{"formula": "AgCdInSe₃", "sg": "Cm", "case": "temperature: 300", "xc": "ML-r2SCAN", "mean lattice thermal conductivity with one isotope of each element at 300 K by the Boltzmann equation in r2SCAN [W/(m K)]": 1.00}
{"formula": "Sn(100) on ScPO4(100) (zircon structure)", "xc": "ML-r2SCAN+rVV10 with HSE06 band edges", "electron barrier [eV]": 2.01}
{"formula": "Ag₂AsGeSe₄", "sg": "P1", "xc": "ML-r2SCAN", "estimated band gap [eV]": 0.00}
{"formula": "AgBaO₈S₂", "sg": "P1̄", "xc": "ML-HSE06", "estimated band gap [eV]": 2.03}
{"formula": "AuBaGaO₄", "sg": "Pnna", "xc": "ML-r2SCAN+U and HSE06", "electronic permittivity": 3.79}
{"formula": "AlCTi₃", "sg": "Pm", "xc": "ML-r2SCAN", "estimated band gap [eV]": 0.00}
{"formula": "BeAs2", "sg": "P21/c", "case": "(010) surface", "xc": "ML-r2SCAN", "surface energy [J/m2]": 0.74}
{"formula": "Ga₃Ho₃O₁₂Sc₂", "sg": "P6₃/mmc", "case": "H interstitial", "xc": "an ML model of the study of a defect (r2SCAN, against HSE06's band edges)", "remark": "further charges may be stable", "defect's formation energy in mid-gap, under the growth that favours it [eV]": 0.74}